Machine-learning estimates for real and hypothetical materials (not first-principles results).

compound & symmetry & case & method & remark & result \\
\hline
Sn (100)/rutile-structured MgF$_2$ (100) & - & - & ML-r²SCAN+rVV10 with HSE06 band edges & - & barrier height Φ$_{Bn}$ 2.3 eV \\
junction between β-Al$_{0.25}$In$_{0.5}$Ga$_{1.25}$O$_3$ and β-AlIn$_{0.25}$Ga$_{0.75}$O$_3$, strained to β-Al$_{1.25}$In$_{0.25}$Ga$_{0.5}$O$_3$ (010) & - & - & an ML model of a dielectric-dependent hybrid+SOC & this method failed a lab check & conduction band step from β-Al$_{0.25}$In$_{0.5}$Ga$_{1.25}$O$_3$ to β-AlIn$_{0.25}$Ga$_{0.75}$O$_3$ 1.0 eV \\
NiTi(PO$_4$)$_2$ & No. 12 & - & ML-r²SCAN & - & static dielectric constant 13 \\
BeHgTe2 & R3m, No. 160 & - & ML-DD-RSH-CAM with spin-orbit coupling & - & predicted band-gap energy 1.2 eV \\
Tl$_2$Si$_2$O$_5$ & No. 7 & T = 300 K & ML-r²SCAN & - & isotopically pure lattice thermal conductivity 0.7 W/(m K) \\
Re$_3$Si$_2$As$_6$P$_2$ & No. 139 & - & ML-HSE06 & - & predicted band-gap energy 0.4 eV \\
Ba$_6$IrPd$_2$N$_3$ & No. 8 & (010) slab & ML-r²SCAN & - & surface energy per unit area 0.5 J/m2 \\
Cr$_9$Fe$_3$O$_{16}$ & No. 4 & - & ML-r²SCAN+U & - & electron effective mass 10 mₑ \\